Surrogate-model predictions

F-43m BN(100) on Pbca ZnAs(100) by ML-r²SCAN+rVV10 → interface separation energy 1.18 J m-2
Al (001)–CaF2 (110) interface by ML-r²SCAN+rVV10 (remark: this method failed a lab check: a work of adhesion's change between two substrates) → work of interfacial separation per unit area 0.4 J m-2
I-43d Y2C3(110) on Pm-3m ThRh3(110) by ML-r²SCAN+rVV10 → interface separation energy 3.65 J m-2
cubic YNi2 (110) on top of trigonal Ba5Nb4O15 (0001) by ML-r²SCAN+rVV10 (remark: this method failed a lab check: work of separation) → interface separation energy 1.46 J m-2
orthorhombic ZrPtGe (100) on top of cubic Ge (100) by ML-r²SCAN+rVV10 (remark: this method failed a lab check: work of separation) → interface separation energy 3.38 J m-2
rhombohedral Ni3C (10-14) on top of orthorhombic Ca3SiO (100) by ML-r²SCAN+rVV10 (remark: this method failed a lab check: work of separation) → interface separation energy 2.5 J m-2
R-3m Ti5Al2C3(0001) on P-3m1 Co2AlSi2(11-20) by ML-r²SCAN+rVV10 → interface separation energy 4.27 J m-2
cubic KF (100) on top of cubic ZnAl2O4 (100) by ML-r²SCAN+rVV10 → interface separation energy 0.95 J m-2
cubic TbZn (110) on top of rhombohedral RbTmO2 (10-14) by ML-r²SCAN+rVV10 (remark: this method failed a lab check: work of separation) → interface separation energy 1.44 J m-2
hexagonal Ru (0001) on top of tetragonal Pt3Ge (112) by ML-r²SCAN+rVV10 → interface separation energy 3.91 J m-2
tetragonal Ti2N (210) on top of cubic AlP (110) by ML-r²SCAN+rVV10 (remark: this method failed a lab check: work of separation) → interface separation energy 2.48 J m-2
tetragonal SnO2 (100) on top of cubic PtP2 (110) by ML-r²SCAN+rVV10 → interface separation energy 2.08 J m-2